Estimated by a model fitted to DFT

4H-SiC (space group P63mc), Sn on C's site next to vanadium (V, which isn't a vacancy) on Si's site by ML-HSE06 hybrid DFT => binding energy of the complex (E_F at midgap, positive means attraction) 0.94 eV